Estimated by a model fitted to DFT

NaO(10-10) covered by TaB(111); estimated r2SCAN+rVV10 (remark: this method failed a lab check: work of separation); work of separation: 2.9 J m-2
Pt(100) covered by TbMg(110); estimated r2SCAN+rVV10; work of separation: 5 J m-2
BaMg2Sb2(0001) covered by CoSn2(101); estimated r2SCAN+rVV10 (remark: this method failed a lab check: work of separation); work of separation: 0.8 J m-2
CuPd(110) on ReB2(10−10) (rhenium diboride structure); estimated r2SCAN+rVV10 (remark: this method has passed no lab check, and failed one on pairs that react); work of separation: 4.3 J m-2
Zr5Te6(11-20) covered by V3B4(110); estimated r2SCAN+rVV10; work of separation: 2.5 J m-2
I4/mmm Gd2BiO2(103) on Pnma Ir3Si4(100); estimated r2SCAN+rVV10; work of separation: 1.8 J m-2
CsPbF3(110) covered by AlF3(01-12); estimated r2SCAN+rVV10; work of separation: 1.1 J m-2
Be(0001)/Pd2Si(11−21) interface; estimated r2SCAN+rVV10 (remark: this method has passed no lab check, and failed one on pairs that react); work of separation: 2.8 J m-2
Pm-3n Nb3Ge(100) on I4/mmm Y2BiO2(001); estimated r2SCAN+rVV10; work of separation: 2.7 J m-2
CdTe(110) covered by TaNi2(001); estimated r2SCAN+rVV10 (remark: this method failed a lab check: work of separation); work of separation: 2.1 J m-2
Sr2ZnN2(110) covered by ZrB2(0001); estimated r2SCAN+rVV10 (remark: this method failed a lab check: work of separation); work of separation: 3.3 J m-2
NiAl(110)/ScB2(10−11) interface; estimated r2SCAN+rVV10 (remark: this method has passed no lab check, and failed one on pairs that react); work of separation: 3.1 J m-2